Every entry in this file is a machine-learned estimate of what the listed functional would return, not a calculated or measured result. Some random noise has been added.

For the interfacial segregation energy for one Hf atom in an interstitial position placed at the ReSi-on-SiGe(001) interface (remark: an idealized interface), the ML-estimated r2SCAN value is -2.51 eV.
For Al(001) on Al2O3(0001) (corundum structure) with S at a coverage of 1.00 ML between them (remark: not checked against measurements), the ML-estimated r2SCAN relaxed work of adhesion is about 1.1 J/m2.
At the ML-estimated HSE06 level, the binding energy for bulk 2H-WSe2 containing an interstitial Na atom and Li substituting for W as nearest neighbours (remark: all defects neutral) is 1.5 eV.
At the ML-estimated r2SCAN level, the interfacial work of separation (both surfaces relaxed, impurity retained by the one that binds it more strongly) for the Cr(110)/ZrN(110) (rock salt structure) boundary decorated with B at a dose of 1.4e15 cm^-2 (remark: not checked against measurements) is 4.3 J/m².
Modelling a pair of adjacent defects in rutile TiO2 comprising a single Al interstitial and Ta occupying one Ti site with ML-estimated HSE06, one finds that the pair binding energy (neutral charge states, negative if unbound) is 0.0 eV.
Q: What is the ML-estimated HSE06 defect-pair binding energy (all species neutral, positive for attraction) for one Na atom in an interstitial position directly beside substitutional Hf on the Al site in AlAs? A: 0.9 eV.
For a film of Sn(100) on CuAl2-type Ni2B(101) with 11.3 Cl atoms per square nanometre at the interface (remark: this method has passed no lab check, and failed one on pairs that react), the relaxed separation work (lower of the values for leaving the impurity on the film or on the substrate) expected from ML-estimated r2SCAN+rVV10 is 0.9 J/m2.
The binding energy (neutral pair relative to its separate neutral parts, positive if bound) obtained with ML-estimated HSE06 for a single Ba atom replacing Ge adjacent to Li occupying one Ge site in SiGe is about 2.03 eV.
The ML-estimated HSE06 data give the binding energy (cost of moving the two defects far apart, all species neutral) for the Sb-on-Be substitution adjacent to an interstitial W atom in BeO as 0.23 eV.
For the segregation energy (negative when the best interface site is more stable than a site inside the semiconductor) for Li at an interstitial site at the junction of TaNi2Ga and Si(110) (remark: an idealized interface), the ML-estimated r2SCAN value is about -1.2 eV.
Next is the Nb interstitial at the interface of Ge(111) with an overlayer of WNi4 (relaxed from COD 1523560) (remark: an idealized interface), where ML-estimated r2SCAN puts the energy of segregation (dopant at the optimal interface site minus dopant in the semiconductor) at -2.7 eV.
